Neural-network predictions (not calculations)

Task: estimate the ML-r2SCAN+rVV10 with HSE06 band edges result for the dimolybdenum carbide (101)/cubic zinc sulfide (110) contact (remark: this method failed a lab check).
Answer: n-SBH 1.31 eV

Task: estimate the ML-r2SCAN, from the Fermi surface result for Ag13Sn28Pd7Rh7 [No. 166].
Answer: mean intraband plasma frequency 3.66 eV

Q: What does ML-DFT (r2SCAN) give for (Mo,Ta)Ox-inserted amorphous SiO2/HfO2 (inserted cations: 50% Mo, 50% Ta) (remark: a learned potential made the glass; this method failed a lab check; the HfO2 is largely crystalline)?
A: The Vth change is -0.286 V.

Task: estimate the ML-hybrid DFT (HSE06) result for a (100)-oriented surface of NaCaBiMoO6 [No. 4] (from the bulk band edges).
Answer: IP 7.06 eV

Q: What does ML-r2SCAN+rVV10 give for nickel(001)/rock salt-type magnesium oxide (110) (remark: this method failed a lab check)?
A: The interfacial work of separation is 2.26 J/m².

Q: What does ML-hybrid DFT (HSE06) give for Au2Al2Sn [No. 63]?
A: The estimated energy gap is 0.00 eV.

Q: What does ML-r2SCAN+rVV10 with HSE06 band edges give for Fm-3m TbTe(100) on F-43m CdS(110) (remark: this method failed a lab check; 4f levels left out)?
A: The n-SBH is -0.11 eV.

Task: estimate the ML-r2SCAN+U result for RuS3O9 [Cc].
Answer: elastic shear modulus 17.9 GPa

Q: What does ML-DFT (r2SCAN) give for Al2GeO5 [Cmcm]?
A: The electronic part of the relative permittivity (εel) is 3.19.

Q: What does ML-GW (G₀W₀@r2SCAN) give for Na3NO4 (sodium orthonitrate) [No. 173]?
A: The estimated energy gap is 7.10 eV.

Q: What does ML-r2SCAN, quasi-harmonic to first order give for LaMnCrO6 [P-31c]?
A: The direction-averaged linear expansion coefficient αL(300 K) computed with the r2SCAN functional is 6.1 ppm/°C.

Task: estimate the ML-DFT (r2SCAN) result for Hf2Au deposited on β-Ga2O3(001).
Answer: interface energy per unit area -3.55 J/m²

Task: estimate the ML-hybrid DFT (HSE06) result for As replacing S in wurtz-stannite Cu2CdSiS4 (remark: further charges may be stable).
Answer: (0/−) thermodynamic transition level above the valence band edge 0.89 eV

Task: estimate the ML-r2SCAN+rVV10 result for the (01-15) surface of EuNi3S2O2 [R-3m].
Answer: surface energy σ 0.91 J/m²

Q: What does ML-hybrid DFT (HSE06) give for the (100) surface of LaC2AtO6 [C2/c] (from the bulk band edges)?
A: The IP is 7.48 eV.

Task: estimate the ML-DFT (r2SCAN) result for TaTl2CuTe4PbS3 [P-1].
Answer: clamped-ion permittivity ε∞ computed with the r2SCAN functional 11.4

Task: estimate the ML-r2SCAN with HSE06 band edges result for ZrPt3 on SiGe(110) (remark: this method failed a lab check).
Answer: n-SBH 0.71 eV

Task: estimate the ML-r2SCAN+rVV10 result for the (111) surface of Zr3Ru4Bi [P4/mmm].
Answer: surface energy σ 2.07 J/m²

Task: estimate the ML-hybrid DFT (HSE06) result for Tl8Ga3AlAs12 [No. 1].
Answer: estimated energy gap 0.00 eV

Task: estimate the ML-r2SCAN+rVV10 result for amorphous Sc55N45 at 2.725 g/cm³ (remark: a learned potential made the glass).
Answer: per-atom formation energy -1.71 eV/atom

Q: What does ML-r2SCAN+rVV10 with HSE06 band edges give for hafnium disulfide (0001) covered by silver indium selenide (101)?
A: The valence band offset of the film with respect to the substrate is 0.94 eV.

Task: estimate the ML-DFT (r2SCAN) result for the a-HfSiO4/Ru3V interface (remark: a learned potential made the glass).
Answer: work per unit area to separate the interface without relaxation 1.37 J/m²

Q: What does ML-hybrid DFT (HSE06) give for La9Y3Rh4N2 [No. 42]?
A: The estimated energy gap is 0.00 eV.

Q: What does ML-DFT (r2SCAN) give for a neutral N vacancy in Bi2PN [P2] (N-rich)?
A: The defect formation energy is 1.21 eV.